## orthorhombic Mn7 Pd4 Pt5 Ti2 (No. 18)
ML-r²SCAN results
compression modulus: 162 GPa

## monoclinic ordered Mg0.5Zn0.5BeS2 (No. 7)
ML-r²SCAN+rVV10 results
compression modulus: 82 GPa

## hexagonal Cd1 Na6 S4 (No. 186)
ML-r²SCAN+rVV10 results
enthalpy of formation: -1.2 eV atom⁻¹

## amorphous Fe79Ta21 oxide
ML-r²SCAN with HSE06's shift results
remark: a learned potential made the glass; this method failed a lab check
predicted optical band gap E_g from the Tauc plot: 4.0 eV

## orthorhombic C4 Ga1 Ti6 (No. 63)
ML-r²SCAN results
modulus of rigidity (G): 142 GPa

## monoclinic Mo1 O6 Pb3 (No. 14), (0 0 1) face
an ML model of the study of adsorption in HSE06 (starting from r²SCAN+rVV10's structures) results
adsorption energy E_ads of S at the HSE06 level: 0.9 eV

## triclinic C14H8Ag2N8 (No. 2)
ML-r²SCAN+rVV10 results
effective mass of holes: 5 mₑ

## hexagonal ordered Zr2.5Ti0.5N (No. 187), (0001) face
ML-r²SCAN results
E_surf: 1.9 J m⁻²

## junction between SiGe (84.375% Ge) and SiGe (75% Ge), pseudomorphic on Ge(001)
ML-HSE06 + SOC results
remark: this method failed a lab check
valence band offset (Si0.15625Ge0.84375 relative to Si0.25Ge0.75): 0.1 eV

## film of Au(111) on VP(10-10)
ML-r²SCAN+rVV10 results
remark: this method failed a lab check
work of separation: 2.0 J m⁻²

## monoclinic Ga1 Ni2 Si1 (No. 4)
ML-r²SCAN results
modulus of rigidity (G): 72 GPa

## TbMg(100) on AuI(001)
ML-r²SCAN+rVV10 with HSE06 band edges results
remark: this method failed a lab check; 4f levels left out
n-type SBH: 1.5 eV

## hexagonal Ba3 N1 Sb1 (No. 194), antimony interstitial migration, ion charge: 3, path: the easiest
ML-HSE06 on a learned potential's paths results
migration barrier E_m: 0.6 eV

## BaGeSe3 (C2/m), Se vacancy
ML-DD-RSH-CAM results
remark: further charges may be stable
trap level E_t − E_v (0/-): 2.2 eV

## cubic Ac2 O7 Ti2 (No. 227)
ML-r²SCAN results
modulus of rigidity (G): 90 GPa

## hexagonal Fe3 Ir1 (No. 194), (20-21) face
ML-r²SCAN results
E_surf: 2.3 J m⁻²

## monoclinic Cr3 O12 Si4 (No. 4)
ML-r²SCAN+U results
modulus of rigidity (G): 59 GPa

## PtO2 (Pnnm), Sc on Pt's site
ML-HSE06 results
remark: further charges may be stable
trap level E_t − E_v (0/-): 0.1 eV

## trigonal O2 Si1 (No. 152), Si_{i} center, growth conditions giving the lowest defect formation energy
ML-r²SCAN with HSE06 band edges results
remark: further charges may be stable
E_form (E_F at midgap): 4.9 eV

## orthorhombic Ba1 In1 Ir2 La1 (No. 44)
ML-r²SCAN results
plasma frequency ω_p: 3.2 eV

## hexagonal O8 Sn3 Zn2 (No. 186)
ML-r²SCANh results
low-frequency dielectric constant: 10

## K2Se(110) deposited on CaF2(111)
ML-r²SCAN+rVV10 with HSE06 band edges results
valence band offset (K2Se relative to CaF2): 4.7 eV

## BiNbO4 (Pnna), Fe on Nb's site
an ML model of the study of a defect (r²SCAN, against HSE06's band edges) results
remark: further charges may be stable
defect formation enthalpy at mid-gap E_F under the growth conditions most favourable to the defect: 0.5 eV

## TiSi2 contact to AlN(000-1)
ML-r²SCAN with HSE06 band edges results
remark: this method failed a lab check
n-type SBH: 2.2 eV

## film of NbRuSb(100) on Ca2Pt3O8(0001)
ML-r²SCAN+rVV10 results
remark: this method failed a lab check
work of separation: 2.7 J m⁻²

## LuCoGa4Si (P4/mmm)
ML-r²SCAN results
modulus of rigidity (G): 59 GPa

## W3Si in contact with amorphous Al2O3
ML-r²SCAN results
remark: a learned potential made the glass; this method failed a lab check
effective metal work function: 4.2 eV

## Zn3MnO4 (I-42m), (102) surface
ML-r²SCAN+rVV10 results
VBM depth below vacuum: 5.0 eV

## amorphous Zn0.69Al0.16W0.15Ox
ML-r²SCAN+rVV10 results
remark: a learned potential made the glass
energy of formation from the elements: -2.0 eV atom⁻¹

## amorphous Al0.34La0.33Ta0.27Si0.06Ox
an ML model of a learned potential results
density: 5.8 g/cc

## orthorhombic Al1 Bi1 Mg1 Te1 (No. 31), (0 1 0) face
ML-r²SCAN+rVV10 results
VBM depth below vacuum: 4.9 eV

## monoclinic Ag1 Ba1 S5 (No. 15), Ba–S antisite pair, charge: 0
ML-r²SCAN results
ΔE for site exchange of a nearby atom pair: 2.5 eV